Estimated by a model fitted to DFT

estimated r2SCAN+rVV10 predicts that trigonal BaMg2P2(10-11) with an orthorhombic Pd7Se4(010) overlayer (remark: this method failed a lab check: work of separation) has a work of separation of 1.7 J m-2. estimated r2SCAN+rVV10 predicts that P6/mmm TiB2(10-12) on I-43m Li3NbO4(100) (remark: this method failed a lab check: work of separation) has a work of separation of 1.9 J m-2. estimated r2SCAN+rVV10 predicts that cubic VH2(111) with a hexagonal NiSb(0001) overlayer has a work of separation of 2.6 J m-2. estimated r2SCAN+rVV10 gives rhombohedral NiTiO3(0001) with a 413 MAX phase AlTi4N3(0001) overlayer (remark: this method failed a lab check: work of separation) a work of separation of 4.2 J m-2.